Approximate values: calculated results with some random noise added.

Turning to Co-vacancy-assisted migration of Co-site Ta in hcp cobalt, the approximate r2SCAN Q$_{d}$ amounts to about 2.65 eV.
For the binding energy (energy cost of separating the pair) for neutral defects of the ($\mathrm{La_{Hf}}$ + $\mathrm{v_{O}}$) complex in o-hafnium oxide (No. 29), approximate HSE06 yields about 4.20 eV.
If you need the binding energy (energy cost of separating the pair) for Fermi level in the middle of the gap for Mg on In's site next to a vacancy of O in bixbyite In2O3 (Ia-3), approximate HSE06 gives about 0.8 eV.
In the approximate HSE06 description of substitutional Sb on the N site at the Al$_{0.25}$Ga$_{0.75}$N/GaN(0001) interface (2.85×10¹⁴ cm⁻²), the energy of segregation to the interface from within Al$_{0.25}$Ga$_{0.75}$N is about -0.5 eV.
The table lists the approximate r2SCAN ΔE for impurity transfer (bulk Ge → bulk Si$_{0.5}$Ge$_{0.5}$) for the Si$_{0.5}$Ge$_{0.5}$/Ge(001) heterojunction with an interfacial Ge or Si atom replaced by Sn (1.55×10¹⁴ cm⁻²) (remark: the alloy is an ordered stand-in) as 0.02 eV.
The short answer is that the approximate r²SCAN+rVV10 with HSE06 band edges electron barrier height for Ti$_{5}$Al$_{2}$C$_{3}$ (0001) on SnTe (111) (remark: this method failed a lab check: a barrier's change between two metals on one substrate) is about 0.02 eV.
The approximate HSE06 result for the metastable E$_{c}$ − ε(2-/-) of S on O's site next to a vacancy of Hf in monoclinic HfO2 (P21/c) (remark: S_O–v_Hf can rearrange into a lower defect) is about 3.14 eV.
Note on O migration by the vacancy mechanism in BN (F-43m, zinc-blende, on N's site, paired with a vacancy of N, charge +2) (remark: The guest and the vacancy have formal charges of one sign, so they may repel, and be kept together only by the definition): three-dimensional migration energy with approximate r2SCAN is about 7.25 eV.
For the ($\mathrm{Mg_{Hf}}$ + $\mathrm{Zr_{Hf}}$) complex in monoclinic hafnium oxide (No. 14) (remark: the host may rearrange around Mg_Hf–Zr_Hf(+1); a lower state of Mg_Hf–Zr_Hf(+1) may be missing), the approximate HSE06 ε(0/+) − E$_{v}$ is about 0.38 eV.
With exchange and correlation described by approximate r2SCAN, the migration barrier in the (1 -1 -1) plane for Sb hopping between interstitial positions in ordered zinc-blende Si$_{0.5}$Ge$_{0.5}$ (-1 charge state) is 0.79 eV.
Approximate r2SCAN upper-bound migration barrier for 3D percolation for Co hopping between interstitial positions in α-quartz germanium dioxide (+2 charge state, unpaired electrons: 3): about 2.0 eV.
